Estimates, from a fitted model

compound | ML-estimated band gap E_g [eV]
Mn$_{0.48}$Zn$_{0.52}$SiN$_{2}$ | 3.8
SrMnSiS$_{4}$ | 3.3
TeMo$_{1.9}$Si$_{0.1}$Se$_{3}$ | 1.4
Cs$_{2}$AgH$_{2}$I | 3.8
P$_{2}$Pd$_{2.85}$Pt$_{0.15}$S$_{8}$ | 2.1
Ba$_{10}$B$_{3}$Br$_{3}$O$_{13}$ | 4.8
Si2Sr2ZnS7 | 4.1
In$_{2}$SiPbSe$_{6}$ | 1.8
LiBi2I7 | 1.7
Na2Si2Hg3Se8 | 2.3
CaMgMo2F16 | 4.7
Tb$_{4}$Si(TeO)$_{4}$ | 1.3
In$_{0.15}$Ga$_{0.85}$P | 2.2
GaTe0.37Se0.63 | 1.8
CaSc$_{4}$In$_{2}$Se$_{4}$S$_{6}$ | 1.8
NaSbO$_{2}$ | 2.8
In2FeS3.32Se0.68 | 1.3
CsSi$_{5}$BO$_{12}$ | 7.7
In$_{3}$ClTe$_{4}$ | 1.3
Ba2CrRe0.7P0.3O6 | 0.60
Cs$_{3}$Bi$_{0.9}$Sb$_{1.1}$Br$_{9}$ (No. 164) | 2.4
CsMg$_{0.6}$W$_{1.4}$O$_{6}$ | 4.1
K2Ge0.9Pd0.1As2 | 1.2
Fm-3m Cs3CeBr6 | 3.2
Tl$_{3}$Nb$_{2}$S$_{11}$ | 1.7
TlYSe2 | 1.5
BiSbSSe$_{2}$ | 0.71
Ce$_{0.93}$Sm$_{0.07}$O$_{1.9}$ | 3.2
Na$_{3}$In$_{3}$Ge$_{7}$Se$_{20}$ | 2.2
SrTlO3 | 1.9
CrH$_{6}$Se$_{0.06}$S$_{0.94}$O$_{7}$ | 3.4
Cr$_{2}$MnGe$_{2}$Se$_{6}$O | 1.2